Approximate values: calculated results with some random noise added.

In the case of cubic ErSb (100)/trigonal HfS2 (0001) (remark: this method failed a lab check: a barrier's change between two metals on one substrate; 4f levels left out), the electron barrier height from approximate r2SCAN+rVV10 with HSE06 band edges is about 0.28 eV.
System: substitutional As on Ge or Si sites at the Si0.5Ge0.5/Si(110) interface (1.19×10¹⁴ per cm²) (remark: the alloy is an ordered stand-in); functional: approximate hybrid DFT (HSE06); interfacial segregation energy (Si bulk reference): 0.03 eV.
The metastable charge-state transition level (−3/−2) referenced to the VBM for the P_Si–V_Hf center in Hf1 O4 Si1 (#141) (remark: P_Si–v_Hf can rearrange into a lower defect), according to approximate hybrid DFT (HSE06), is about 1.63 eV.
The unrelaxed work of separation W_sep obtained with approximate r2SCAN+rVV10 for the Pb (111)/single-layer Sb2Te3 junction is about 0.8 J/m^2.
For 1L-PdS2/1L-PtS2 (remark: this method failed a lab check: barrier for holes), the valence band offset Ev(PtS2) − Ev(PdS2) expected from approximate r2SCAN+rVV10 with HSE06 band edges is -1.21 eV.
For the electron barrier height for monoclinic HfTe3 (001)/SiC (100) [F-43m] (remark: this method failed a lab check: a barrier's change between two metals on one substrate), the approximate r2SCAN+rVV10 with HSE06 band edges value is 0.1 eV.
The binding energy Eb (neutral defects, positive = bound) for the Ca_Ga–V_Ga center in β-Ga2O3 (remark: Ca_Ga–v_Ga(0) can rearrange into a lower defect; Ca_Ga–v_Ga can rearrange into a lower defect; v_Ga can rearrange into a lower defect), according to approximate hybrid DFT (HSE06), is 2.26 eV.
Question: For the N_O–Ta_Sn center in rutile SnO2, what is the metastable charge-state transition level (+4/+5) referenced to the VBM in approximate hybrid DFT (HSE06)? Answer: about 0.47 eV.
Here the E_seg relative to the bulk for P for Si in plane 3 (site 1, with 2 Ge and 2 Si as neighbours) at a contact of amorphous Ti0.50(Si,Ge)0.50 on Si0.5Ge0.5, sample 12 is given by approximate HSE06 + spin-orbit coupling as about -0.87 eV.
With exchange and correlation described by approximate hybrid DFT (HSE06), the charge-state transition level (0/+2) referenced to the VBM for the F_O–H_i center in beta-Ga2O3 (#12) is 3.5 eV.
With approximate hybrid DFT (HSE06), the binding energy Eb (Al_La (q = 0) + Sr_La (q = -1) -> (Al_La-Sr_La) (q = -1), positive = bound) for the Al_La–Sr_La center in hexagonal La2O3 is 0.23 eV.
For B on Si's site next to Ge on Si's site in β-Si3N4 (P63/m) (remark: some electrons of B_Si–Ge_Si(-3) may be the host's own), approximate DFT (r2SCAN) gives the binding energy Eb (B_Si (q = -1) + Ge_Si (q = -2) -> (B_Si-Ge_Si) (q = -3), positive = bound) as about -0.51 eV.
